Estimates for ideal, clean interfaces

Formula, Theory, Remark, Result
CuAu₃ (110) [Pm-3m] on TlErS₂ (0001) [R-3m], ML-predicted r2SCAN+rVV10, this method failed a lab check: work of separation, work per unit area to separate the interface into two free surfaces 0.68 J/m²
I41/amd GdVO4(100) on F-43m CdTe(110), ML-predicted r2SCAN+rVV10, -, work per unit area to separate the interface into two free surfaces 0.56 J/m²
Rh (100) [Fm-3m] on Ta₄N₅ (001) [I4/m], ML-predicted r2SCAN+rVV10, -, work per unit area to separate the interface into two free surfaces 3.6 J/m²
TbHg (111) [Pm-3m] on YB₂ (10-11) [P6/mmm], ML-predicted r2SCAN+rVV10, -, work per unit area to separate the interface into two free surfaces 2.33 J/m²
Ru (0001) [P6₃/mmc] on LaZn (111) [Pm-3m], ML-predicted r2SCAN+rVV10, -, work per unit area to separate the interface into two free surfaces 3.28 J/m²
Pt₃Ge₂ (100) [Pnma] on NdZn (110) [Pm-3m], ML-predicted r2SCAN+rVV10, -, work per unit area to separate the interface into two free surfaces 3.35 J/m²
HfSiS (001) [P4/nmm] on Mo₂B (101) [I4/mcm], ML-predicted r2SCAN+rVV10, -, work per unit area to separate the interface into two free surfaces 2.29 J/m²
ScGe (111) [Cmcm] on TiSe (10-10) [P6₃/mmc], ML-predicted r2SCAN+rVV10, -, work per unit area to separate the interface into two free surfaces 1.06 J/m²
YCu₅ (0001) [P6/mmm] on ZnSnF₆ (01-12) [R-3], ML-predicted r2SCAN+rVV10, this method failed a lab check: work of separation, work per unit area to separate the interface into two free surfaces 1.43 J/m²
Fe₂B (101) [I4/mcm] on In (101) [I4/mmm], ML-predicted r2SCAN+rVV10, -, work per unit area to separate the interface into two free surfaces 2.1 J/m²
MoB (001) [I4₁/amd] on TiSe₂ (0001) [P-3m1], ML-predicted r2SCAN+rVV10, -, work per unit area to separate the interface into two free surfaces 1.18 J/m²
Ca₃SiO (100) [Pnma] on Na₂Se (110) [Fm-3m], ML-predicted r2SCAN+rVV10, -, work per unit area to separate the interface into two free surfaces 0.77 J/m²
Sr(001) on RuO2(110) (rutile structure), ML-predicted r2SCAN+rVV10, "this method has passed no lab check, and failed one on pairs that react", reversible work per unit area to separate the interface into two free surfaces 3.22 J/m²
Zn (0001) bonded to MgWO₄ (−111), ML-predicted r2SCAN+rVV10, this method failed a lab check: a work of adhesion's change between two substrates, reversible work per unit area to separate the interface into two free surfaces 0.38 J/m²
Pm-3n Mo3Ga(100) on Fm-3m LaTe(100), ML-predicted r2SCAN+rVV10, -, work per unit area to separate the interface into two free surfaces 1.95 J/m²
YH₂ (110) [Fm-3m] on Co₂B (110) [I4/mcm], ML-predicted r2SCAN+rVV10, -, work per unit area to separate the interface into two free surfaces 3.27 J/m²
Ga₂Te₅ (121) [I4/m] on ZnAl₂Te₄ (100) [I-4], ML-predicted r2SCAN+rVV10, -, work per unit area to separate the interface into two free surfaces 0.39 J/m²
W (111) [Im-3m] on Sc₅Si₃ (0001) [P6₃/mcm], ML-predicted r2SCAN+rVV10, -, work per unit area to separate the interface into two free surfaces 4.55 J/m²
TiSi (210) [Pnma] on MgTi₂O₅ (110) [Cmcm], ML-predicted r2SCAN+rVV10, this method failed a lab check: work of separation, work per unit area to separate the interface into two free surfaces 1.32 J/m²
Im-3m W(110) on Pm-3m Pd3Sn(110), ML-predicted r2SCAN+rVV10, -, work per unit area to separate the interface into two free surfaces 4.31 J/m²
P63/mmc WB2(0001) on P63/mmc V2AlC(0001), ML-predicted r2SCAN+rVV10, -, work per unit area to separate the interface into two free surfaces 6.58 J/m²
NbAs₂ (20-1) [C2/m] on Co₂FeAl (111) [Fm-3m], ML-predicted r2SCAN+rVV10, -, work per unit area to separate the interface into two free surfaces 3.09 J/m²
Cu₁₅Si₄ (110) [I-43d] on K (110) [Im-3m], ML-predicted r2SCAN+rVV10, -, work per unit area to separate the interface into two free surfaces 1.23 J/m²
SnF₄ (001) [I4/mmm] on Pb₂OClF (010) [Cmme], ML-predicted r2SCAN+rVV10, -, work per unit area to separate the interface into two free surfaces 0.24 J/m²